ML-r2SCAN meta-GGA gives Mg9Mn2CuSn9As6 in P3m1 a permittivity at 633 nm (ε1) of 9.0.
ML-r2SCAN meta-GGA predicts that CeGa6 in P4/nbm has a permittivity at 633 nm (ε1) of 1.1.
ML-r2SCAN meta-GGA gives Ni2Sn in P63/mmc a permittivity at 633 nm (ε1) of -1.5.
ML-r2SCAN meta-GGA gives Y2PtZn in Fm-3m a permittivity at 633 nm (ε1) of -2.4.
ML-r2SCAN meta-GGA gives ScEr2Ir5B2 in P4/mmm a permittivity at 633 nm (ε1) of 5.3.
ML-r2SCAN meta-GGA gives Mo2NiCu2 in Immm a permittivity at 633 nm (ε1) of 0.8.
ML-r2SCAN meta-GGA predicts that La2Pd3PtGa4 in P-4m2 has a permittivity at 633 nm (ε1) of -7.8.
ML-r2SCAN meta-GGA gives MgMo2Ir3 in P4/mmm a permittivity at 633 nm (ε1) of 0.0.
ML-r2SCAN meta-GGA gives La12Pd5Au in Immm a permittivity at 633 nm (ε1) of -9.9.
ML-r2SCAN meta-GGA predicts that Pa2Te4F in R-3m has a permittivity at 633 nm (ε1) of 12.9.
ML-r2SCAN meta-GGA predicts that La3Y2MgTi2Si6 in P6_3/mmc has a permittivity at 633 nm (ε1) of 5.1.
ML-r2SCAN meta-GGA gives Sc4Ir2Ag in R-3m a permittivity at 633 nm (ε1) of 0.1.
ML-r2SCAN meta-GGA gives Ca6Y5Ni4Ge8C3 in Cm a permittivity at 633 nm (ε1) of 3.9.
ML-r2SCAN meta-GGA gives Ti5Fe4Ga in P4/mmm a permittivity at 633 nm (ε1) of 3.7.
ML-r2SCAN meta-GGA predicts that VZn9Tc3Pd3Pt4 in I-4m2 has a permittivity at 633 nm (ε1) of -1.6.
ML-r2SCAN meta-GGA gives ZrGa3Al4 in P4/mmm a permittivity at 633 nm (ε1) of -11.6.
ML-r2SCAN meta-GGA gives V2Ga2Si3Sn2S6 in Pmm2 a permittivity at 633 nm (ε1) of 12.6.
ML-r2SCAN meta-GGA predicts that La14AlZn4Co5Pt in P-1 has a permittivity at 633 nm (ε1) of -4.2.
ML-r2SCAN meta-GGA gives MgPd2In in P4/mmm a permittivity at 633 nm (ε1) of -7.7.
ML-r2SCAN meta-GGA gives Sc8Mn3SSe4 in R-3m a permittivity at 633 nm (ε1) of 3.3.
ML-r2SCAN meta-GGA gives Y3Al3Te2N4 in I4/mmm a permittivity at 633 nm (ε1) of 4.0.
ML-r2SCAN meta-GGA gives Ca2Sr6CoOs in Fm-3m a permittivity at 633 nm (ε1) of -4.6.
ML-r2SCAN meta-GGA predicts that AlCr2Co9NiPd in Cm has a permittivity at 633 nm (ε1) of -6.4.
ML-r2SCAN meta-GGA predicts that Mo2GaN in R3m has a permittivity at 633 nm (ε1) of 2.2.